# Values estimated by a neural network (not simulated directly)

Crystal, Theory, Remark, W_sep [J/m^2]
Ni(111) (Fm-3m)/CaBr2(100) (Pnnm), ML-r2SCAN+rVV10, this method failed a lab check, 0.62
Ta2N(10-10) (P-31m)/Sr2Si(100) (Pnma), ML-r2SCAN+rVV10, this method failed a lab check, 2.02
I4/mcm Zr2Ni(110) on C2/c LuNbO4(010), ML-r2SCAN+rVV10, this method failed a lab check, 1.99
LiZn(111) (Fd-3m)/ZrSi2(010) (Cmcm), ML-r2SCAN+rVV10, this method failed a lab check, 2.29
R-3c Al2O3(01-12) on I41/a CaMoO4(112), ML-r2SCAN+rVV10, this method failed a lab check, 1.23
"Rb2SnCl6(100) (Fm-3m)/BaSi2O5(100) (Pnma), fit 2", ML-r2SCAN+rVV10, this method failed a lab check, 0.30
CdTe(111)B (F-43m)/W(110) (Im-3m), ML-r2SCAN+rVV10, this method failed a lab check, 2.29
La2TiO5(100) (Pnma)/CuAlSe2(110) (I-42d), ML-r2SCAN+rVV10, this method failed a lab check, 1.50
NiBr2(0001) (R-3m)/Ta2B(001) (I4/mcm), ML-r2SCAN+rVV10, this method failed a lab check, 1.35
CaSO4(010) (Cmcm)/PtS2(0001) (P-3m1), ML-r2SCAN+rVV10, this method failed a lab check, 0.29
Pm-3m Fe4N(111) on P-4m2 AlInAs2(100) [zincblende (110)], ML-r2SCAN+rVV10, this method failed a lab check, 2.43
"In(101) (I4/mmm)/CdO(100) (Fm-3m), fit 2", ML-r2SCAN+rVV10, this method failed a lab check, 0.99
AgYTe2(001) (P-421m)/BeSe(110) (F-43m), ML-r2SCAN+rVV10, this method failed a lab check, 0.32
Ta4AlC3(0001) (P63/mmc)/Ti2O(0001) (P-3m1), ML-r2SCAN+rVV10, this method failed a lab check, 5.06
BeO(11-20) (P63mc)/BeS(110) (F-43m), ML-r2SCAN+rVV10, this method failed a lab check, 0.40
I4/mmm Bi2O2Se(103) on C2/c CaAl4O7(110), ML-r2SCAN+rVV10, this method failed a lab check, 1.58